Calculated results with some random noise added

According to approximate HSE06, B on N's site next to B on N's site in h-BN has a fixed-charge binding energy (q = -2) of 1.15 eV. At the approximate HSE06 level, a vacant C site paired with a vacancy on the C site in 3C-SiC shows a binding energy, neutral complex from neutral partners of 1.64 eV. At the approximate HSE06 level, a single Ga vacancy as a nearest neighbour of an interstitial H atom in wurtzite GaN shows a pair binding energy (v_Ga(0) + H_i(+1) → v_Ga–H_i(+1)) of 2.34 eV. According to approximate HSE06, Ge on Si's site next to Mg on Si's site in β-Si3N4 (remark: Ge_Si–Mg_Si(-4) has rearranged away from the named sites; some electrons of Ge_Si–Mg_Si(-4) may be the host's own; Ge_Si–Mg_Si(-4) may not be converged) has a binding energy (positive if they attract) (Ge_Si(-2) + Mg_Si(-2) → Ge_Si–Mg_Si(-4)) of -1.68 eV. At the approximate HSE06 level, Sr on the Zr sublattice paired with Ca on the Zr sublattice at nearest-neighbour distance in monoclinic ZrO2 (P21/c) shows a charge-conserving binding energy for Ca_Zr(-2) + Sr_Zr(-2) → Ca_Zr–Sr_Zr(-4) of -0.09 eV. According to approximate HSE06, a N atom occupying an O site beside Mg substituting for Al in α-Al2O3 has a binding energy (positive if they attract) (Mg_Al(0) + N_O(+3) → Mg_Al–N_O(+3)) of 1.71 eV. At the approximate HSE06 level, Sr on La's site next to a vacancy of La in hexagonal La2O3 (remark: the host may rearrange around Sr_La–v_La(0); the host may rearrange around v_La(0)) shows a binding energy for Sr_La(0) + v_La(0) → Sr_La–v_La(0) of 1.47 eV. According to approximate HSE06, the S_O-F_i complex in monoclinic HfO2 (remark: S_O–F_i can rearrange into a lower defect; F_i can rearrange into a lower defect) has a binding energy (positive if they attract) (S_O(+2) + F_i(-1) → S_O–F_i(+1)) of 2.28 eV. At the approximate HSE06 level, the Li_Al-O_N pair in wurtzite AlN (P63mc) shows a binding energy, neutral complex from neutral partners of 5.89 eV. At the approximate HSE06 level, a complex of a V_W vacancy and a W vacancy in 2H-WSe2 (P63/mmc) shows a charge-conserving binding energy for v_W(-1) + v_W(-1) → v_W–v_W(-2) of 2.21 eV. According to approximate HSE06, a H_i interstitial beside a P_Ge substitution in SiGe, ordered as zinc blende (the real alloy is random) has a binding energy with the Fermi level at the conduction band's bottom of 0.43 eV. At the approximate HSE06 level, Ga on Hf's site next to Mg on Hf's site in HfZrO4 (Pc) (an ordered alloy) shows an energy gain upon Ga_Hf(-1) + Mg_Hf(-2) → Ga_Hf–Mg_Hf(-3) of -0.33 eV.